Surrogate-model predictions

With estimated r2SCAN+rVV10, we obtain for SrZn2As2(10-11) [P-3m1] with a TbAs(100) [Fm-3m] overlayer (remark: this method failed a lab check: work of separation) a work of separation (WoS) of 0.8 J/m2.
With estimated r2SCAN+rVV10, we obtain for Cs2P3(001) [Fmmm] with an Ac(111) [Fm-3m] overlayer (remark: this method failed a lab check: work of separation) a work of separation (WoS) of 0.2 J/m2.
Calculations on the Cu(001)/C54-structured TiSi2(010) interface with estimated r2SCAN+rVV10 (remark: this method has passed no lab check, and failed one on pairs that react) yield an interfacial cleavage energy of 3.3 J/m2.
Calculations on Ge(111) [Fd-3m] with a TaAs2(20-1) [C2/m] overlayer with estimated r2SCAN+rVV10 (remark: this method failed a lab check: work of separation) yield a work of separation (WoS) of 1.7 J/m2.